Y2AlSn (space group P21/m), (20-1) surface
functional: ML-DFT-PBEsol
electron work function: 3.2 eV

Al(NO3)2(101) slab (space group P2_1/c, No. 14)
functional: ML-r²SCAN+U+rVV10
E_surf: 0.4 J/m²

amorphous As oxynitride with 20% N
functional: an ML model of a learned potential
volumetric mass density: 3.9 g cm⁻³

MgAlSn(110) slab (space group F-43m, No. 216)
functional: ML-DFT-r2SCAN
electron work function: 4.0 eV

K2SrTl3SnCl12 (space group R3, No. 146)
functional: ML-DFT-HSE06
estimated electronic band gap: 1.1 eV

Sr2NbN3 (space group C2/c), C on N's site
functional: ML-DFT-HSE06
remark: further charges may be stable
acceptor level (0/−) above E_v: 1.2 eV

FrCu3S2 (space group P-3m1, No. 164)
functional: ML-DFT-HSE06
estimated electronic band gap: 2.7 eV

Pm-3m TmIn3(111)/Fm-3m Cu(111) stack, fit 4
functional: ML-r²SCAN+rVV10
remark: this method failed a lab check
work of separation W_sep: 2.5 J/m²

MgAl2Cu2SiTe3O4 (space group P-1, No. 2), copper–magnesium anti-site defect pair, charge: 0
functional: ML-DFT-r2SCAN
ΔE for site exchange of a nearby atom pair: 1.3 eV

SbPO4 (space group Pnma), at 300 K
functional: ML-DFT-r2SCAN
isotopically pure lattice thermal conductivity: 2.1 W/mK

V3IrNi2 (space group P4/mmm)
functional: ML-DFT-r2SCAN
ω_p: 5.0 eV

CsZn4Sb3O12(11-23) slab (space group R3, No. 146), from the bulk band edges
functional: ML-DFT-r2SCAN
ionization energy: 6.8 eV